Estimated by a model fitted to DFT

orthorhombic HfSi<sub>2</sub> (001)/cubic LiGa (111) interface by surrogate r2SCAN+rVV10 => separation work 1.3 J/m^2
tetragonal Mo<sub>2</sub>N (101)/cubic Si (111) interface by surrogate r2SCAN+rVV10 (remark: this method failed a lab check: work of separation) => separation work 4.1 J/m^2
hexagonal ZrTe (11-20)/cubic Au (111) interface by surrogate r2SCAN+rVV10 => separation work 1.8 J/m^2
Pt(001) on PbWO4(001) (scheelite structure) by surrogate r2SCAN+rVV10 (remark: this method failed a lab check: a work of adhesion's change between two substrates) => ideal work of separation (W<sub>sep</sub>) 0.8 J/m^2